{"compound": "Ag3Zn2Bi4 (11-2) surface", "space_group": "#12", "method": "ML-r²SCAN", "work function Φ [eV]": 4.2}
{"compound": "Y2GeP (112) surface", "space_group": "#63", "method": "ML-r²SCAN", "work function Φ [eV]": 3.5}
{"compound": "TiGaGe (151) surface", "space_group": "#63", "method": "ML-r²SCAN", "work function Φ [eV]": 4.1}
{"compound": "AgSbTe3", "space_group": "P63/mmc", "system": "(10-12) surface", "method": "ML-r²SCAN+rVV10", "work function Φ [eV]": 4.8}
{"compound": "La8Cd3O2 (100) surface", "space_group": "#12", "method": "ML-r²SCAN", "work function Φ [eV]": 2.7}
{"compound": "Ca8N5 (221) surface", "space_group": "#12", "method": "ML-r²SCAN", "work function Φ [eV]": 2.6}
{"compound": "NaAs2 (311) surface", "space_group": "#227", "method": "ML-r²SCAN", "work function Φ [eV]": 3.9}
{"compound": "Hf3PN", "space_group": "Cmcm", "system": "(010) surface", "method": "ML-r²SCAN", "work function Φ [eV]": 4.4}
{"compound": "Sr5Al5Ge", "space_group": "P-6m2", "system": "(10-13) surface", "method": "ML-GGA-PBEsol", "work function Φ [eV]": 2.8}
{"compound": "PdCuGa4 (101) surface", "space_group": "#123", "method": "ML-r²SCAN", "work function Φ [eV]": 4.4}
{"compound": "LaW4SiB2 (310) surface", "space_group": "#140", "method": "ML-r²SCAN", "work function Φ [eV]": 3.7}
{"compound": "ScInSn (112) surface", "space_group": "#63", "method": "ML-r²SCAN", "work function Φ [eV]": 4.0}
{"compound": "NaMg3Al8 (01-11) surface", "space_group": "#156", "method": "ML-r²SCAN", "work function Φ [eV]": 3.8}
{"compound": "Zr11Sb18", "space_group": "I-42d", "system": "(112) surface", "method": "ML-r²SCAN", "work function Φ [eV]": 4.3}
{"compound": "MnCrSi", "space_group": "P6/mmm", "system": "(11-22) surface", "method": "ML-r²SCAN", "work function Φ [eV]": 4.4}
{"compound": "Ca2AuPd2 (121) surface", "space_group": "#71", "method": "ML-r²SCAN", "work function Φ [eV]": 3.3}